Surrogate-model predictions

* monoclinic HfO2, complex of Si substituting for Hf and a Cr interstitial: ML-estimated HSE06 (remark: shallow levels aren't counted) +1/0 charge-state transition energy above the VBM 3.7 eV
* 4H-silicon carbide (P6$_3$mc), Si-site vanadium adjacent to Si-site Bi: ML-predicted HSE06 (remark: shallow levels aren't counted) (0/-2) level relative to the valence band maximum 2.76 eV